According to ML-DFT-r2SCAN, TiIr3 on GaN(10-10) has an interface energy per unit area of 1.84 J/m^2.
At the ML-r²SCAN+rVV10 level, ScAlIn4Ge2Te11 [Ama2] shows an incompressibility of 23.3 GPa.
According to ML-DFT-HSE06, triclinic Ba₁₆Th₃Ti₁₂RuO₄₈ [P1] has a predicted electronic band gap of 2.31 eV.
At the ML-DFT-r2SCAN level, orthorhombic Sr₆In₂Ga [Fmmm] shows a shear modulus μ of 14.4 GPa.
At the ML-DFT-r2SCAN level, tetragonal CsLiCdTe₂ [I-4m2] shows an ε_∞ (r2SCAN) of 5.36.
According to ML-DFT-HSE06, the (001) surface of Sc4(P2S6)3 [P21/c] (from the bulk band edges) has a VBM depth below vacuum of 7.10 eV.
According to ML-r²SCAN+rVV10 with HSE06 band edges, the Nb₂O₅(001)/trigonal Si₃N₄(10-10) heterojunction, fit 2 has a valence band discontinuity ΔE_v (positive if higher in the film) of -1.91 eV.
According to ML-DFT-r2SCAN, hexagonal Cr₄ZnGeN₂ [P-6m2] has an E_f of -0.33 eV/atom.
At the ML-r²SCAN+rVV10 level, monoclinic In₂Ga₃HgRhCl₁₂ [C2] (remark: without LO-TO splitting) shows a highest-frequency Γ mode without LO–TO splitting of 395 cm^-1.
According to ML-r²SCAN+rVV10, from the Fermi surface, rhombohedral PtAg₂ [R3m] has a mean plasma energy ħω_p of 7.08 eV.
According to ML-r²SCAN+rVV10, amorphous Si86N14 at 2.321 g/cm³ (remark: a learned potential made the glass) has a modulus of elasticity of 122 GPa.
According to ML-DFT-r2SCAN, hexagonal HgZn₁₅ [P-6m2] has an α_V/3 at room temperature of 24.0 ×10⁻⁶ K⁻¹.
According to ML-r²SCAN+rVV10, monolayer BiOI on Au(111) has an unrelaxed work of adhesion of 0.43 J/m^2.
At the ML-r²SCAN with HSE06 band edges level, ErZn₁₂ deposited on 3C-SiC(001) (remark: this method failed a lab check; 4f levels left out) shows an n-type Schottky barrier height of 0.48 eV.
According to ML-DFT-r2SCAN, triclinic LiInAgBO₆ [P-1] (remark: without LO-TO splitting) has a highest-frequency Γ mode without LO–TO splitting of 1278 cm^-1.
According to ML-r²SCAN+rVV10, ZrSi₂(021) deposited on ErSb(100) (remark: this method failed a lab check) has an ideal work of separation of 1.18 J/m^2.
According to ML-r²SCAN+rVV10, hexagonal Zn₁₅Ge [P-6m2] has an incompressibility of 87 GPa.
According to ML-DFT-r2SCAN, a (211)-oriented cubic Sr₂CoNiSeN surface [Fm-3m] has a surface energy σ of 0.94 J/m^2.
At the ML-DFT-r2SCAN level, the Co impurity in Mo at T = 800 K shows a grain-boundary segregation free energy ΔG_seg of -1.03 eV.
At the ML-HSE06 with spin-orbit coupling where it matters, over all directions level, orthorhombic BaGe₄O₉ [Ima2] shows an electron effective mass of 0.40 m_e.
According to ML-DFT-r2SCAN, rhombohedral Mn₂Ni₆N₉H [R3m] has an E_f of -0.03 eV/atom.
At the ML-DFT-HSE06 level, amorphous Y41Al31Si18Ta10 oxide (remark: a learned potential made the glass) shows a predicted bandgap with tail states of 5.35 eV.
At the ML-r²SCAN+rVV10 with HSE06 band edges level, P-3m1 Sc2C(01-11) on P63mc AlN(10-10) (remark: this method failed a lab check) shows an n-type Schottky barrier height of 2.29 eV.
According to an ML model of a dielectric-dependent hybrid + SOC, the interface of β-Al₀.₇₅In₀.₅Ga₀.₇₅O₃ with β-(Al₀.₇₅In₀.₂₅)₂O₃, strained to β-Al₀.₇₅Ga₁.₂₅O₃ (010) (remark: this method failed a lab check) has a conduction band discontinuity ΔE_c (positive if higher in the second layer) of 0.92 eV.
At the ML-DFT-r2SCAN level, a (111)-oriented L12 NiPd₃ surface shows an E_ads of COOH (r2SCAN) of -1.13 eV.
According to ML-DFT-r2SCAN, amorphous Al₂O₃ covered by Hf₃Ta, with 4.5 O/nm² at the interface (remark: a learned potential made the glass) has an unrelaxed W_sep of 2.95 J/m^2.
At the ML-DFT-r2SCAN level, the C impurity in Mo at T = 600 K shows a grain-boundary segregation free energy ΔG_seg of -2.26 eV.
According to ML-r²SCAN+rVV10, a Co(0001)/MgB₂(10−11) stack (remark: this method failed a lab check) has an ideal work of separation of 3.34 J/m^2.
At the ML-DFT-PBEsol level, a (150)-oriented orthorhombic CuSn₂ surface [Cmcm] shows a work function φ of 4.30 eV.
According to ML-r²SCAN+U and HSE06, monoclinic Sr₆NiTa₂O₁₂ [C2/m] has an electronic part of the relative permittivity (ε_el) of 3.80.
According to ML-r²SCAN with HSE06 band edges, YNi₃ deposited on AlAs(110) (remark: this method failed a lab check) has an n-type Schottky barrier height of 0.67 eV.
At the ML-r²SCAN+rVV10 with HSE06 band edges level, an Os(0001)/MgSiN₂(100) stack shows an n-type Schottky barrier height of 3.30 eV.